The following values are all machine-learning estimates of the named functional's results, rather than calculations or measurements. Some random noise has been added.

Surrogate HSE06 puts the neutral complex binding energy for a pair of adjacent defects in SiGe, ordered as zinc blende (the real alloy is random) comprising the Ni interstitial and a single Cu atom replacing Ge at 1.34 eV.
Using surrogate HSE06, we find that the binding energy of the added interstitial for the Hf interstitial added to the GaV cluster in germanium (remark: all defects neutral) is 2.7 eV.
Our surrogate HSE06 estimate of the pair stabilization energy (energy saved by combining two neutral defects into a neutral complex) for a complex of the Ba-on-Si substitution and Ba occupying one Si site at nearest-neighbour separation in SiGe, ordered as zinc blende (the real alloy is random) is 1.6 eV.
Surrogate HSE06 predicts the cluster binding energy (isolated neutral vacancy and dopants minus the neutral cluster) for the vacancy-dopant cluster Ga2TeV in Si (Fd-3m) to be 5.5 eV.
For the neutral-interstitial binding energy for a vacancy decorated with one Mg on adjacent substitutional sites in silicon with an extra Ti atom between lattice sites attached, the surrogate HSE06 value is 2.84 eV.
With exchange and correlation described by surrogate HSE06, the binding energy (separated minus paired, all defects neutral) for the H_i defect and an extra H atom between lattice sites side by side in SiGe, ordered as zinc blende (the real alloy is random) is 2.48 eV.
In surrogate HSE06, the binding energy (drop in energy from two distant neutral defects to one neutral pair) associated with the first-neighbour pair formed by an interstitial Na atom and F at a site normally held by Ge in SiGe, ordered as zinc blende (the real alloy is random) is 1.9 eV.
This section concerns germanium with substitutional Re on the Ge site sitting right next to Ta at a site normally held by Ge (remark: all defects neutral), whose defect-pair binding energy in surrogate HSE06 is 1.6 eV.
